MgS0.75Te0.25/In0.1875Al0.625Ga0.1875As0.6875Sb0.3125 interface, (001) orientation, at the in-plane lattice constant of InP / ML-HSE06 + SOC (remark: this method failed a lab check) / CBO (In0.1875Al0.625Ga0.1875As0.6875Sb0.3125 relative to MgS0.75Te0.25): -0.17 eV
Si0.3125Ge0.6875/Si0.96875Ge0.03125 interface, (001) orientation, at the in-plane lattice constant of GaAs / ML-HSE06 + SOC (remark: this method failed a lab check) / CBO (Si0.96875Ge0.03125 relative to Si0.3125Ge0.6875): -0.59 eV
In0.8125Al0.1875P/In0.5Ga0.5As0.875P0.125 interface, (001) orientation, at the in-plane lattice constant of GaAs / ML-HSE06 + SOC (remark: this method failed a lab check) / CBO (In0.5Ga0.5As0.875P0.125 relative to In0.8125Al0.1875P): -0.41 eV
Ge0.9375Sn0.0625/Si0.9375Sn0.0625 interface, (001) orientation, at the in-plane lattice constant of Si / ML-HSE06 + SOC (remark: this method failed a lab check) / CBO (Si0.9375Sn0.0625 relative to Ge0.9375Sn0.0625): -0.36 eV
In0.125Ga0.875N/Al0.625Ga0.375N interface, (0001) orientation, at the in-plane lattice constant of GaN / ML-HSE06 + SOC (remark: this method failed a lab check) / CBO (Al0.625Ga0.375N relative to In0.125Ga0.875N): 1.11 eV
In0.5Ga0.5As0.0625Sb0.9375/In0.3125Al0.6875As0.5625Sb0.4375 interface, (001) orientation, at the in-plane lattice constant of GaSb / ML-HSE06 + SOC (remark: this method failed a lab check) / CBO (In0.3125Al0.6875As0.5625Sb0.4375 relative to In0.5Ga0.5As0.0625Sb0.9375): 0.31 eV
Si0.6875Ge0.1875Sn0.125/Si0.40625Ge0.59375 on Si0.25Ge0.75(001) / ML-HSE06 + SOC (remark: this method failed a lab check) / CBO (Si0.40625Ge0.59375 relative to Si0.6875Ge0.1875Sn0.125): 0.11 eV
CdS0.9375Te0.0625/AlAs0.5Sb0.5 on InP(001) / ML-HSE06 + SOC (remark: this method failed a lab check) / CBO (AlAs0.5Sb0.5 relative to CdS0.9375Te0.0625): 1.02 eV